Learned estimates of DFT results.

| Formula | Space group | System | Functional | Remark | Result |
|---|---|---|---|---|---|
| Cd5OS4 | I-4m2, #119 | O interstitial | ML-r²SCAN with HSE06 band edges | further charges may be stable | transition level above valence band (+1/0) 0.7 eV |
| ferric fluoride (FeF3) | C2, #5 | (001)-oriented surface | ML-r²SCAN+U | - | ionization potential 9.6 eV |
| amorphous Nb56Sr44 oxide | - | - | ML-r²SCAN+rVV10 | a learned potential made the glass | Young's modulus 60 GPa |
| AuAgSc6N2(110) surface | Pm-3m, #221 | - | ML-r2SCAN | - | surface energy 1.7 J/m² |
| Zn3RuMg2 | P63/mmc, #194 | - | ML-r2SCAN | - | predicted band gap 0.0 eV |
| Na3HfGa3Ge5 | P4/nmm | - | ML-r²SCAN+rVV10 | - | shear modulus 28 GPa |
| a-SiO2/a-HfO2 heterostructure with a ternary oxide interlayer of 50 cation% Al and 50 cation% Ga | - | - | ML-r2SCAN | a learned potential made the glass; this method failed a lab check; the HfO2 is largely crystalline | threshold shift 0.17 V |
| ZnTe(110)/NbGe2 interface | - | - | ML-r2SCAN | - | interface energy 1.2 J/m² |
| crystalline MoWN2 on top of HfO2, with 2 O/nm² at the interface | - | - | ML-r2SCAN | a learned potential made the glass; this method failed a lab check | effective work function 4.4 eV |
| glassy Lu17Se83 | - | - | ML-r²SCAN with HSE06's shift | a learned potential made the glass; this method failed a lab check | predicted Tauc gap 1.6 eV |
| Bi2Au2SrCs2(001) surface | I41/amd, #141 | - | ML-r²SCAN+rVV10 | - | surface energy 0.2 J/m² |
| Pbcn MgNb2O6(100) on Cmcm Ta3N5(001) | - | - | ML-r²SCAN+rVV10 | this method failed a lab check | work of separation 2.2 J/m² |